Surrogate-model predictions

| Crystal | Symmetry | Case | Method | Remark | Result |
|---|---|---|---|---|---|
| Si-I | - | In_Si-Co_Si | surrogate HSE06 | shallow levels aren't counted | (0/+1) thermodynamic transition level above the valence band edge 0.02 eV |
| SiC | P63mc | Lu migration by the vacancy mechanism, 4H, on Si's site, paired with a vacancy of Si, charge +3 | estimated r²SCAN | - | migration barrier 4.81 eV |
| 2H-Se2W | - | P_W-Hf_W | estimated HSE06 | - | E_bind (Hf_W^{-1} + P_W^{-1} -> (Hf_W–P_W)^{-2}, energy cost of separating the pair) 0.06 eV |
| β-Ga2O3 | C2/m | Ni_i-Si_Ga | ML-predicted HSE06 | shallow levels aren't counted | (+1/+2) thermodynamic transition level above the valence band edge 2.83 eV |
| cubic diamond (C) | - | F_i-As_C | estimated HSE06 | - | E_bind (neutral defects, energy cost of separating the pair) 5.98 eV |
| alpha-quartz O2Si | P3221 | Cu_i-B_Si | ML-estimated HSE06 | shallow levels aren't counted | (0/+1) thermodynamic transition level below the conduction band edge 5.04 eV |
| ordered Hf0.5Zr0.5O2 | Pc | P_Zr-N_O, an ordered alloy | estimated HSE06 | - | E_bind (EF at midgap, energy cost of separating the pair) 1.03 eV |
| zinc-blende AsGa | - | N_i-Mg_Ga | ML-estimated HSE06 | - | E_bind (Mg_Ga^{-1} + N_i^{0} -> (Mg_Ga–N_i)^{-1}, energy cost of separating the pair) 0.37 eV |
| alpha-Al2O3 | R-3c | Lu_Al-La_Al | ML-estimated HSE06 | - | E_bind (neutral defects, energy cost of separating the pair) 0.17 eV |
| β-Si3N4 | P63/m | Ga on Si's site next to S on N's site | ML-predicted HSE06 | - | E_bind (EF at the CBM, energy cost of separating the pair) -0.53 eV |
| zinc-blende ZnS | F-43m | Mn on Zn's site next to Y on Zn's site | ML-predicted HSE06 | shallow levels aren't counted | (+1/+2) thermodynamic transition level above the valence band edge 0.27 eV |
| zinc-blende GaSb | - | Mn_i-Cu_i | estimated HSE06 | shallow levels aren't counted | (+1/+2) thermodynamic transition level above the valence band edge 0.26 eV |
| monoclinic O2Zr | - | Si_O-Mg_Zr | ML-predicted HSE06 | shallow levels aren't counted | (0/+2) thermodynamic transition level above the valence band edge 3.44 eV |
| monoclinic HfO2 | - | interstitial Ti diffusion, triply positive | ML-estimated r²SCAN | - | migration barrier 2.66 eV |
| cuprite (Cu2O) | - | F_i-La_Cu | ML-predicted HSE06 | - | E_bind (La_Cu^{+2} + F_i^{-1} -> (La_Cu–F_i)^{+1}, energy cost of separating the pair) 1.56 eV |
| CaF2 | Fm-3m | Ta migration by the interstitial mechanism, fluorite-type, charge +2 | ML-r²SCAN | - | migration barrier 2.16 eV |
| bixbyite In2O3 | Ia-3 | complex formed by the vanadium interstitial and Fe substituting for In | estimated HSE06 | - | E_bind (Fe_In^{0} + vanadium_i^{+2} -> (Fe_In–vanadium_i)^{+2}, energy cost of separating the pair) 1.32 eV |
| cassiterite (stannic oxide) | - | gallium atom occupying a tin lattice site complexed with a rhenium atom occupying a tin lattice site | surrogate HSE06 | - | E_bind (EF at midgap, energy cost of separating the pair) 1.44 eV |
| rutile GeO2 | P42/mnm | Zn_Ge-N_O | ML-HSE06 | - | E_bind (N_O^{+2} + Zn_Ge^{0} -> (N_O–Zn_Ge)^{+2}, energy cost of separating the pair) 3.23 eV |
| wurtzite AlN | P63mc | interstitial Ni next to interstitial Ni | estimated HSE06 | - | E_bind (EF at the CBM, energy cost of separating the pair) 0.57 eV |
| cubic Y2O3 | Ia-3 | Si on Y's site next to interstitial Cu | surrogate HSE06 | - | E_bind (EF at the CBM, energy cost of separating the pair) 1.36 eV |
| WC-type NTa | - | diffusion of N-site Zn via N vacancies | estimated r²SCAN | - | migration barrier 4.85 eV |
| YOF | R-3m | P migration by the interstitial mechanism, rhombohedral, charge +1 | ML-estimated r²SCAN | - | migration barrier 1.21 eV |
| wurtzite OZn | P63mc | Sn_Zn-S_O | surrogate HSE06 | - | E_bind (S_O^{0} + Sn_Zn^{+1} -> (S_O–Sn_Zn)^{+1}, energy cost of separating the pair) -0.08 eV |
| GaInO4Zn | P2/m | Sn_In-Br_O, an ordered alloy | ML-HSE06 | - | E_bind (EF at the VBM, energy cost of separating the pair) -0.82 eV |
| cubic AlAs | - | complex formed by the vanadium interstitial and La substituting for Al | surrogate HSE06 | - | E_bind (La_Al^{0} + vanadium_i^{+1} -> (La_Al–vanadium_i)^{+1}, energy cost of separating the pair) 0.31 eV |
| N2OSi2 | Cmc21 | Vac_Si-Ge_Si | ML-estimated HSE06 | shallow levels aren't counted | (−2/0) thermodynamic transition level above the valence band edge 2.64 eV |
| zinc-blende GaP | F-43m | Si_Ga-Se_P | ML-estimated HSE06 | - | E_bind (neutral defects, energy cost of separating the pair) -0.17 eV |
| 2H-S2W | - | S_i-In_W | ML-estimated HSE06 | shallow levels aren't counted | (−2/−1) thermodynamic transition level above the valence band edge 0.53 eV |
| wurtzite GaN | - | Nb_Ga-C_Ga | ML-HSE06 | shallow levels aren't counted | (0/+1) thermodynamic transition level above the valence band edge 3 eV |
| anatase O2Ti | - | complex formed by the vanadium interstitial and the H interstitial | surrogate HSE06 | shallow levels aren't counted | (+3/+4) thermodynamic transition level above the valence band edge 2.6 eV |
| tetragonal OSn | - | interstitial Mo diffusion, triply positive | ML-estimated r²SCAN | - | migration barrier 1.16 eV |